ML-r2SCAN gives NiTeSe₃ (C2/m) a plasma energy ħω_p of 2.1 eV.
ML-r2SCAN+rVV10 predicts that CaNb₈CoSi₇ (P4/nmm) has a plasma energy ħω_p of 2.3 eV.
ML-r2SCAN gives CaAuAg (P-6m2) a plasma energy ħω_p of 5.8 eV.
ML-r2SCAN predicts that Sr₂Ni₃CuN₄ (P4̄m2) has a plasma energy ħω_p of 2.9 eV.
ML-r2SCAN gives CaRhCuSi₂ (I4̄m2) a plasma energy ħω_p of 5.1 eV.
ML-r2SCAN gives Ho₇Co₆Al₂₃ (P3̄m1) a plasma energy ħω_p of 2.1 eV.
ML-r2SCAN gives Ta₃Ni₁₀Sb₂P (P6̄2c) a plasma energy ħω_p of 2.1 eV.
ML-r2SCAN gives Ca₃Ge₄ (Immm) a plasma energy ħω_p of 3.7 eV.
ML-r2SCAN+rVV10 gives CdSn3SbGe (I4/mmm) a plasma energy ħω_p of 7.4 eV.
ML-r2SCAN gives Ti₃Nb₂Pd (P4/mmm) a plasma energy ħω_p of 4.3 eV.
ML-r2SCAN predicts that Hf₂Pd₂CuGaIn₂ (I4̄) has a plasma energy ħω_p of 2.7 eV.
ML-r2SCAN+rVV10 predicts that Ta₂Nb₂Te₄P (Pbam) has a plasma energy ħω_p of 1.8 eV.
ML-r2SCAN predicts that Ca₆Au₅Sn (Immm) has a plasma energy ħω_p of 4.4 eV.
ML-r2SCAN gives Ca₃Hf₂Sb₃P₂Pt₅ (R3̄m) a plasma energy ħω_p of 2.9 eV.
ML-r2SCAN predicts that Y2Sc10Si3Ge4Pd3 (Cm) has a plasma energy ħω_p of 1.5 eV.
ML-r2SCAN, from the Fermi surface predicts that NaVSe₂ (R3̄m) has an average plasma frequency of 0.7 eV.
ML-r2SCAN gives BaMg₂Al₃ (P6/mmm) a ħω_p (r²SCAN) of 5.1 eV.
ML-r2SCAN gives Hf₃TaIr₁₂ (P4/mmm) a plasma energy ħω_p of 5.4 eV.
ML-r2SCAN gives Ta₂MoSi₆ (C222) a plasma energy ħω_p of 2.7 eV.
ML-r2SCAN gives Ba4RuO6 (I4/mmm) a plasma energy ħω_p of 1.5 eV.
ML-r2SCAN gives Hf₃Ta₄As (R3̄m) a plasma energy ħω_p of 3.6 eV.
ML-r2SCAN gives ZrTi4C5 (I4/m) a plasma energy ħω_p of 3.7 eV.
ML-r2SCAN gives YPd2GeAs (I4mm) a plasma energy ħω_p of 4.8 eV.
ML-r2SCAN gives LaYNb (P4/nmm) a plasma energy ħω_p of 3.4 eV.
ML-r2SCAN gives Ta₂Ru₅CuP₂ (P4/mbm) a plasma energy ħω_p of 2.9 eV.
ML-r2SCAN gives Fe₅NiPt₆ (Cmmm) a plasma energy ħω_p of 5.8 eV.
ML-r2SCAN+U gives Ba₄GdMn₃O₁₂ (R3̄m) a plasma energy ħω_p of 0.9 eV.
ML-r2SCAN gives V₁₂Co (R3̄m) a plasma energy ħω_p of 2.6 eV.
ML-r2SCAN+rVV10 predicts that Y2ZnS (Cmcm) has a plasma energy ħω_p of 3.3 eV.
ML-r2SCAN predicts that Sr₂Rh₁₂B₇ (P6̄) has a plasma energy ħω_p of 2.8 eV.
ML-r2SCAN predicts that TiTaSi₂ (P2₁/m) has a plasma energy ħω_p of 4.0 eV.
ML-r2SCAN+rVV10, from the Fermi surface gives Rb₂Sc₆Te₉ (P6̄2m) an average plasma frequency of 1.9 eV.